Machine-learning estimates, not calculations

Q: What does ML-predicted r2SCAN+rVV10 give for Fd-3m LaRu2(110) on I4/mmm Ba2ZrO4(110) (remark: this method failed a lab check: work of separation)?
A: The ideal work of separation (W_sep) is 1.41 J/m².

Task: estimate the ML-predicted r2SCAN+rVV10 result for the CaCu5-type ThIr5(11-21)/hexagonal WB2(0001) interface.
Answer: ideal work of separation (W_sep) 5.66 J/m²

Q: What does ML-predicted r2SCAN+rVV10 give for Fm-3m LaSe(100) on Pnma SrNbO3(010)?
A: The ideal work of separation (W_sep) is 1.33 J/m².

Task: estimate the ML-predicted r2SCAN+rVV10 result for the orthorhombic Zr3AlN(021)/orthorhombic Pd3B(010) interface.
Answer: ideal work of separation (W_sep) 4.02 J/m²

Q: What does ML-predicted r2SCAN+rVV10 give for the tetragonal PdHg(101)/hexagonal PdTe(10-10) interface?
A: The ideal work of separation (W_sep) is 1.22 J/m².

Task: estimate the ML-predicted r2SCAN+rVV10 result for the 6H SiC(0001)B/hexagonal AlN(0001)A interface.
Answer: ideal work of separation (W_sep) 7.12 J/m²

Task: estimate the ML-predicted r2SCAN+rVV10 result for the orthorhombic Zr3AlN(001)/tetragonal Ti3Ge(101) interface.
Answer: ideal work of separation (W_sep) 3.58 J/m²

Q: What does ML-predicted r2SCAN+rVV10 give for the orthorhombic CsPbBr3(010)/tetragonal BaCu2O2(001) interface?
A: The ideal work of separation (W_sep) is 0.9 J/m².

Task: estimate the ML-predicted r2SCAN+rVV10 result for the orthorhombic YGe3(010)/cubic SrTl(110) interface.
Answer: ideal work of separation (W_sep) 1.68 J/m²

Task: estimate the ML-predicted r2SCAN+rVV10 result for the CsCl-type HoHg(110)/C15 YPt2(110) interface.
Answer: ideal work of separation (W_sep) 3.15 J/m²

Q: What does ML-predicted r2SCAN+rVV10 give for F-43m AlSb(110) on F-43m CdS(100)?
A: The ideal work of separation (W_sep) is 0.95 J/m².

Q: What does ML-predicted r2SCAN+rVV10 give for the trigonal Cs2PtC2(10-10)/hexagonal AlN(11-20) interface?
A: The ideal work of separation (W_sep) is 0.61 J/m².

Q: What does ML-predicted r2SCAN+rVV10 give for the pyrite-type PdSb2(100)/monoclinic Ga2O3(100) interface (remark: this method failed a lab check: work of separation)?
A: The ideal work of separation (W_sep) is 0.38 J/m².

Q: What does ML-predicted r2SCAN+rVV10 give for P-3m1 BaMg2Bi2(10-11) on P63mc InN(10-10)?
A: The ideal work of separation (W_sep) is 1.19 J/m².

Task: estimate the ML-predicted r2SCAN+rVV10 result for the cubic GaSb(110)/rhombohedral NaScO2(10-14) interface.
Answer: ideal work of separation (W_sep) 0.29 J/m²

Task: estimate the ML-predicted r2SCAN+rVV10 result for Pm-3m TbZn(100) on Fm-3m SrSe(100) (remark: this method failed a lab check: work of separation).
Answer: ideal work of separation (W_sep) 0.82 J/m²